Estimates, from a fitted model

For each compound: ML-estimated elastic stiffness c_12 [GPa]; ML-estimated thermal conductivity [W/(cm K)]
F6 Fe1 Rb3: 23.5 0.0150
Mn2GeO3.96Cl0.04: 97 0.0363
Ca1 Ni4 Si2: 95 0.200
Pb1 Y1: 41.6 0.228
Cd1 Mn1: 61 0.257
Cd2 Si1: 41.6 0.074
As2 C1 Gd1 Ni2: 91 0.090
Ba3 F29 Lu6 Na3 Rb2: 35.3 0.0150
KBr0.67Cl0.33: 6.8 0.0293
Dy1 Mo5 Si7: 110 0.121
CrCoPd: 131 0.251
O1 S1 Sr2: 43.3 0.052
Se4 Tb1 V1: 24.3 0.0156
Ho1 P1 S4: 19.1 0.0204
Tc0.25Ba0.75: 6.6 0.0320
Hf2 Lu2 O7: 105 0.0178
rhombohedral ScBr0.8F2.2 (R-3c): 26.3 0.0448
B2 C1 Co2 Tl1: 119 0.196
Mn2.43Fe0.47Ca0.1152Sr0.0048Al1.98Si3O12: 110 0.0428
Fe0.14Ni0.86: 154 1.14
Co5Ga: 146 0.447
NaSr2ScCl8: 20.0 0.0106
SrLiF3: 41.9 0.0351